Surrogate-model predictions

m-hafnium oxide, As_Hf-Va_O by ML-predicted hybrid DFT (HSE06) (remark: shallow levels aren't counted) → transition level above valence band (-2/-3) 4.79 eV